## orthorhombic Co3Cs2Te4 in Fmmm
ML-HSE06 hybrid DFT results
estimated bandgap energy: 1.8 eV

## amorphous Hf93Ga7 oxide
ML-r²SCAN+rVV10 results
remark: a learned potential made the glass
formation energy E_f: -3.6 eV atom⁻¹